# Approximate values from a learned model

Y2Pd5Sn3 (space group Ibam), (010) surface | ML-RPBE | RPBE adsorption energy of O: -0.73 eV
Y₂Pt₆Ga(0001) surface (space group #164) | ML-RPBE | RPBE adsorption energy of S: -1.07 eV
CaPd₆Ge(201) surface (space group #123) | ML-RPBE | RPBE adsorption energy of H: -0.52 eV
Gd₂NCl₃(100) surface (space group #60) | an ML model of the study of adsorption in HSE06 (starting from r²SCAN+rVV10's structures) | hydrogen adsorption energy calculated with the HSE06 hybrid functional: 1.87 eV
B₃Cd(111) surface (space group #65) | ML-RPBE | RPBE adsorption energy of H: -0.62 eV
Ba₄SnP(110) surface (space group #15) | ML-RPBE | RPBE adsorption energy of C: 3.30 eV
BaAgCuSiTe₄(101) surface (space group #82) | an ML model of the study of adsorption in HSE06 (starting from r²SCAN+rVV10's structures) | oxygen adsorption energy calculated with the HSE06 hybrid functional: 0.57 eV
Hf₂MoO₅(011̄) surface (space group #2) | ML-RPBE | *CO adsorption energy ΔE from RPBE: -1.24 eV